Estimated by a model fitted to DFT

Calculations on interstitial F next to interstitial K in monoclinic HfO2 (P21/c) with ML-predicted HSE yield an Eb (Fermi level at the host's own trapped hole's level, isolated defects minus complex) of 0.01 eV.

With ML-predicted HSE, we obtain for an interstitial fluorine atom complexed with an yttrium atom occupying a silicon lattice site in 4H-silicon carbide an Eb (Y_Si′ + F_i• → (Y_Si-F_i)×, isolated defects minus complex) of 1.56 eV.

With ML-HSE, we obtain for substitutional antimony complexed with substitutional silver in diamond cubic silicon (Fd-3m) an Eb (neutral pair from neutral constituents, isolated defects minus complex) of 1.12 eV.

With ML-predicted HSE, we obtain for an interstitial copper atom complexed with a nitrogen-site vacancy in wurtzite gallium nitride (P63mc) an Eb (V_N′ + Cu_i• → (V_N-Cu_i)×, isolated defects minus complex) of 2.31 eV.

With ML-predicted HSE, we obtain for a tungsten atom occupying an aluminum lattice site complexed with a bromine atom occupying an oxygen lattice site in theta-alumina an Eb (Br_O• + W_Al• → (Br_O-W_Al)••, isolated defects minus complex) of -0.31 eV.

Calculations on N on O's site next to interstitial Cr in monoclinic ZrO2 (P21/c) with ML-predicted HSE yield an Eb (neutral pair from neutral constituents, isolated defects minus complex) of 3 eV.